# Machine-learning estimates for real and hypothetical materials (not simulated directly)

At the ML-r²SCAN+rVV10 level, an AlGe8Bi(110) slab [Imm2, no. 44] shows an E_vac − E_F of 4.58 eV.
At the ML-DFT (r2SCAN) level, a GeZn(100) slab [P4/mmm, no. 123] shows an E_vac − E_F of 4.38 eV.
According to ML-DFT (r2SCAN), the (01-15) surface of Mg3Nb4CrC8 [R-3m] has an E_vac − E_F of 4.04 eV.
At the ML-DFT (r2SCAN) level, the (010) surface of NiTaGe [Fddd] shows an E_vac − E_F of 4.61 eV.
According to ML-DFT (r2SCAN), the (111) surface of WFe3Ni2 [P4/mmm] has an E_vac − E_F of 4.68 eV.
According to ML-RPBE, the (100) surface of Cr2IrSe5 [P21/m] has an E_vac − E_F of 5.26 eV.
At the ML-DFT (r2SCAN) level, an Ir3Zn2Si(100) slab [Cmmm, no. 65] shows an E_vac − E_F of 5.03 eV.
According to ML-DFT (r2SCAN), an AcPt2As2(112) slab [I4/mmm, no. 139] has an E_vac − E_F of 3.87 eV.
According to ML-r²SCAN+rVV10, the (100) surface of RuIrO5 [P-1] has an E_vac − E_F of 6.79 eV.
At the ML-r²SCAN+rVV10 level, a Pd2AuGa(101) slab [P4/mmm, no. 123] shows an E_vac − E_F of 4.85 eV.
At the ML-DFT (r2SCAN) level, the (103) surface of As7InSi2 [I4/mmm] shows an E_vac − E_F of 4.70 eV.
At the ML-r²SCAN+rVV10 level, the (11-20) surface of Y2SeS [R3m] shows an E_vac − E_F of 2.89 eV.